Estimated by a model fitted to DFT

ML-predicted r2SCAN+rVV10 run on R-3m BaTiF6(11-20) on P-4m2 AlInP2(100) [zincblende (110)] finished: separation work = 0.51 J/m^2
ML-predicted r2SCAN+rVV10 run on rhombohedral Ga₃PO₇(11-20)/orthorhombic Ag₂GeO₃(001) junction finished: separation work = 2.05 J/m^2
ML-predicted r2SCAN+rVV10 run on orthorhombic ScAlO₃(110)/cubic MgS(100) junction finished: separation work = 0.69 J/m^2
ML-predicted r2SCAN+rVV10 run on AgMg(110)/MnP-type NiSi(210) stack (remark: this method has passed no lab check, and failed one on pairs that react) finished: ideal work of separation (W_sep) = 2.43 J/m^2
ML-predicted r2SCAN+rVV10 run on Fd-3m HfW2(111) on F-43m ErAuSn(110) (remark: this method failed a lab check: work of separation) finished: separation work = 3.59 J/m^2
ML-predicted r2SCAN+rVV10 run on CuPd(110)/C40-type VSi₂(0001) stack (remark: this method has passed no lab check, and failed one on pairs that react) finished: ideal work of separation (W_sep) = 3.86 J/m^2
ML-predicted r2SCAN+rVV10 run on body-centered cubic V(100)/rhombohedral ZnSnF₆(11-20) junction (remark: this method failed a lab check: work of separation) finished: separation work = 2.71 J/m^2
ML-predicted r2SCAN+rVV10 run on hexagonal SrAgP(10-14)/cubic CsF(100) junction finished: separation work = 0.59 J/m^2
ML-predicted r2SCAN+rVV10 run on cubic MgAg(100)/tetragonal LaOCl(001) junction (remark: this method failed a lab check: work of separation) finished: separation work = 0.33 J/m^2
ML-predicted r2SCAN+rVV10 run on hexagonal Zr₅Si₃(10-11)/orthorhombic NiGe(101) junction finished: separation work = 3.37 J/m^2
ML-predicted r2SCAN+rVV10 run on face-centered cubic Pd(110)/anti-K2NiF4-type Ca₄P₂O(101) junction (remark: this method failed a lab check: work of separation) finished: separation work = 2.65 J/m^2
ML-predicted r2SCAN+rVV10 run on P-6m2 WC(10-10) on F-43m TmNiSb(100) (remark: this method failed a lab check: work of separation) finished: separation work = 3.01 J/m^2
ML-predicted r2SCAN+rVV10 run on Zr(0001) on TiSi(001) (FeB structure) (remark: this method has passed no lab check, and failed one on pairs that react) finished: ideal work of separation (W_sep) = 3.38 J/m^2
ML-predicted r2SCAN+rVV10 run on MAX-phase Ti₂GaN(0001)/cubic Na₂Se(111) junction (remark: this method failed a lab check: work of separation) finished: separation work = 0.96 J/m^2
ML-predicted r2SCAN+rVV10 run on body-centered cubic Nb(110)/orthorhombic Rb₂PtS₂(001) junction (remark: this method failed a lab check: work of separation) finished: separation work = 0.36 J/m^2
ML-predicted r2SCAN+rVV10 run on Al(001)/B-type pentoxide-type Nb₂O₅(110) stack (remark: this method failed a lab check: a work of adhesion's change between two substrates) finished: ideal work of separation (W_sep) = 1.26 J/m^2